Machine-learning estimates, not calculations

1. 3C-SiC, S_C-Sc_Si complex: surrogate HSE06 binding energy of the neutral pair 3.29 eV
2. m-HfO2, N at a site normally held by O with an empty O lattice site as its nearest neighbour: surrogate HSE06 energy released by the reaction N_O(+2) + v_O(+2) → N_O–v_O(+4) -0.38 eV